Rough figures, taken from calculations and perturbed at random

Formula; System; Method; Complex binding energy for Sc(Hf)′ + W(Hf)^{•} ⇌ (Sc(Hf)-W(Hf))^{×} (isolated defects minus complex) [eV]
monoclinic hafnium dioxide; Sc(Hf)-W(Hf) complex; approximate HSE; 0.21